About these data: all values are estimated by a machine-learned model of the named method and are neither calculated nor measured. Some random noise has been added.

For a system consisting of Pt(111) deposited over 5.7e14 Al atoms per square centimetre on HfO2(-111) (baddeleyite structure) (remark: not checked against measurements), the ML-r2SCAN relaxed separation energy per unit area is 1.2 J/m².
Question: For an interface holding S at 0.55 monolayer coverage between Cu(111) and MgF2(110) (rutile structure) (remark: not checked against measurements), what is the interfacial work of separation in ML-r2SCAN? Answer: 0.19 J/m².
The predicted relaxed work of separation (impurity left on the energetically preferred surface) for Cu(111) on B-ended aluminium diboride-type MgB2(10-14) with Ti at a dose of 1.9e14 cm^-2 where the two meet (remark: not checked against measurements), using ML-r2SCAN, is about 2.07 J/m2.
In the ML-r2SCAN description of the Ni(001)-on-β-gallia-type Ga2O3(010) interface carrying 6.5 N atoms per square nanometre (remark: not checked against measurements), the relaxed work of separation (impurity left on the energetically preferred surface) is 0.76 J/m².
When an interface holding F at 5.4 atoms per nm² between CuPd(110) and tugarinovite-type WO2(100) (remark: not checked against measurements) is treated with ML-r2SCAN, the impurity-modified work of separation is 0.0 J/m2.
